Calculated results with some random noise added

diamond cubic Si (space group Fd-3m, No. 227), interstitial N neighboring substitutional S by approximate HSE06 hybrid DFT -> pairing energy for (S_Si–N_i)⁺ from S_Si⁺ + N_i⁰ (positive means attraction) 2.04 eV
monoclinic ZrO2 (space group P21/c, No. 14), O self-interstitial neighboring a substitutional Ta impurity at the Zr site by approximate HSE06 hybrid DFT -> pairing energy for (Ta_Zr–O_i)⁻ from Ta_Zr⁺ + O_i²⁻ (positive means attraction) 0.11 eV
wurtzite GaN (space group P63mc, No. 186), interstitial F neighboring a substitutional Al impurity at the Ga site by approximate HSE06 hybrid DFT (remark: Al_Ga–F_i can rearrange into a lower defect; F_i can rearrange into a lower defect) -> pairing energy for n-type limit, E_F = E_c (positive means attraction) 0.51 eV
Ge-I, interstitial H neighboring substitutional P by approximate HSE06 hybrid DFT -> pairing energy for (P_Ge–H_i)⁰ from P_Ge⁺ + H_i⁻ (positive means attraction) 0.79 eV
corundum (Al2O3), substitutional Si impurity at the Al site neighboring a substitutional C impurity at the O site by approximate HSE06 hybrid DFT -> pairing energy for (C_O–Si_Al)⁰ from C_O⁻ + Si_Al⁺ (positive means attraction) 0.91 eV
HfZrO4 (space group Pc), La on Hf's site next to N on O's site, an ordered alloy by approximate HSE06 hybrid DFT -> pairing energy for (La_Hf–N_O)²⁻ from La_Hf⁻ + N_O⁻ (positive means attraction) -0.41 eV
monoclinic HfO2 (space group P21/c), La on Hf's site next to interstitial F by approximate HSE06 hybrid DFT (remark: the host may rearrange around La_Hf–F_i(+1); a lower state of La_Hf–F_i(+1) may be missing; the host may rearrange around La_Hf(+2); F_i(+1) can rearrange into a lower defect; F_i can rearrange into a lower defect) -> pairing energy for Fermi level at the host's own trapped hole's level (positive means attraction) 2.53 eV
wurtzite AlN (space group P63mc), Be on Al's site next to Zn on Al's site by approximate HSE06 hybrid DFT -> pairing energy for (Be_Al–Zn_Al)⁺ from Be_Al⁰ + Zn_Al⁺ (positive means attraction) 0.13 eV